A fitted model's guesses for materials that may not exist (not simulated directly):

Ca5Sr3 [Pmm2]
functional: ML-r2SCAN meta-GGA
predicted band gap: 0.00 eV

Na2In2SiS6 [Cc, #9]
functional: ML-r2SCAN meta-GGA
E_form: -1.01 eV atom⁻¹

TaMo–amorphous Al2O3 interface
functional: ML-r2SCAN meta-GGA
remark: a learned potential made the glass
work per unit area to separate the interface without relaxation: 2.64 J m⁻²

amorphous Sb0.25Te0.31Se0.44
functional: ML-r2SCAN with HSE06's shift
remark: a learned potential made the glass; this method failed a lab check
predicted Tauc gap: 0.83 eV

CaHfPt2 [P4/mmm]
functional: ML-r2SCAN meta-GGA
bulk modulus: 113 GPa

Ir(111) on Mg-ended KMgF3(001) (cubic perovskite structure)
functional: ML-r2SCAN+rVV10
remark: this method failed a lab check
reversible work per unit area to separate the interface into two free surfaces: 0.57 J m⁻²

Zn2In2GeRh [Cmcm, #63]
functional: ML-r2SCAN+rVV10
bulk modulus: 93 GPa

CdSe (000-1)/NbS interface
functional: ML-r2SCAN with HSE06 band edges
remark: this method failed a lab check
ΦBn: 0.25 eV

HfCu4MoSe8 [P2/c]
functional: ML-r2SCAN+rVV10
shear elastic modulus: 14.9 GPa

interface of Al0.125Ga0.875As0.5625Sb0.4375 with In0.1875Al0.3125Ga0.5As on InP(001)
functional: ML-HSE06 with spin–orbit coupling
remark: this method failed a lab check
barrier height for electrons going from the first layer to the second layer: -0.09 eV

KCuMgSnS4 [P31, #144], Fe substitutional on Cu (FeCu)
functional: an ML model of the study of a defect (r2SCAN, against HSE06's band edges)
remark: further charges may be stable
energy of formation of the defect with the Fermi energy at the gap centre, in the growth limit that favours it: 0.60 eV

La2CuPt [I41/amd, #141]
functional: ML-r2SCAN meta-GGA
E_form: -0.67 eV atom⁻¹

Zr6Co4Se3S3 [C2, #5]
functional: ML-r2SCAN meta-GGA
electron effective mass: 2.61 m₀

Si (100) on TbNiSb (100)
functional: ML-r2SCAN+rVV10 with HSE06 band edges
remark: 4f levels left out
barrier height for holes going from the film to the substrate: -0.22 eV

KTaO3/K0.5Ag0.5NbO3 on KTa0.5Sb0.5O3(001)
functional: an ML model of a dielectric-dependent hybrid with spin–orbit coupling
remark: this method failed a lab check
barrier height for electrons going from the first layer to the second layer: -0.62 eV

Ba5In2Bi [R3m, #160], (10-14) slab
functional: ML-RPBE
ΔE_O (RPBE): -2.05 eV

RhSbSi [P21/m, #11], (010) slab
functional: ML-r2SCAN meta-GGA
E_vac − EF: 4.74 eV

bilayer of CaBiS3
functional: ML-r2SCAN+rVV10
remark: this method failed a lab check
energy per unit area required to separate the layers: 0.347 J m⁻²

MgCd4S5 [I-4, #82], Al substitutional on Cd (AlCd)
functional: ML-HSE06 hybrid DFT
remark: further charges may be stable
charge-state transition level (+/0) referenced to the VBM: 2.56 eV

Au (001) bonded to Al-terminated Ti2AlN (0001)
functional: ML-r2SCAN+rVV10
remark: this method failed a lab check
reversible work per unit area to separate the interface into two free surfaces: 3.33 J m⁻²

TiSe2 (0001)/SrMg2Sb2 (0001) interface
functional: ML-r2SCAN+rVV10
remark: this method failed a lab check
work per unit area to separate the interface into two free surfaces: 0.58 J m⁻²

diamond (111)/ZrPd3 interface
functional: ML-r2SCAN meta-GGA
interfacial energy per unit area (γ_int): 3.94 J m⁻²

LaSmFeAlO6 [Pc, #7], (010) slab
functional: ML-r2SCAN meta-GGA
remark: 4f levels left out
ionization potential: 5.46 eV

Fe8Os5Ir3Mg31 [Pmm2, #25]
functional: ML-r2SCAN meta-GGA
E_form: -0.04 eV atom⁻¹